Estimates, from a fitted model

# ML-estimated band gap [eV]; ML-estimated Debye temperature [K]
Bi2Te0.14Se2.86 0.41, 176
AlCl1.8Br1.2 5.94, 142
Ba1.4496Sr0.3624H2.618Br 3.07, 237
CaErPO (#166) 2.16, 389
ErCr0.85Mn0.15O3 2.57, 511
V0.8In0.2O2 1.28, 414
Na2CdSn2Se6 2.12, 157
Mn0.5Cd1.5NF 2.16, 298
NaSrSi3 (#62) 0.82, 357
CdSn2O5 3.09, 406
NaTiVO5 2.56, 511
RbGaSe2 2.71, 174
La0.9Nd0.1As3O9 5.02, 364
K2RuO3 0.68, 293
CsPb0.27Sn0.73I3 1.29, 116
Bi6CuSe9 0.65, 160
La3AlS6 2.84, 289
BaLa2Ni0.03Co0.97S5 1.45, 273
YCr0.4B4Mo0.6 0.20, 830
La0.2Pr0.8AsO4 5.13, 424
NaCdBiSe3 1.14, 178
Tl2.17Cs0.83NbS4 2.44, 135
Si0.73PPb0.27 1.08, 296
ZnCd3Se2Cl4 2.85, 183
Rb2Ge(AsS3)2 2.19, 193
SnGe2Te3 0.51, 189
LiLaSe2O6 5.11, 310
In1.1Fe0.9O3 1.95, 480
Eu3As2O8 2.51, 348
CsSc(SO3)2 (Pnma) 5.58, 303
ZnI1.8Br0.2O6 3.87, 229
MoS1.94Se0.06 1.85, 311